Estimates from a network trained on simulations for materials that may not exist (not calculations).

With ML-r2SCAN, we obtain for YCdSi [P-62m] a C11 of 140 GPa.

With ML-r2SCAN, we obtain for Sc3TiRu4 [No. 123] a transverse elastic wave velocity v_t of 3.0 km/s.